Machine-learning estimates, not calculations

wurtzite GaN, complex of an Y-on-Ga substitution and a C interstitial by surrogate HSE → pair binding energy (Y_Ga[0] + C_i[0] -> (Y_Ga–C_i)[0], energy cost of separating the pair) 0.39 eV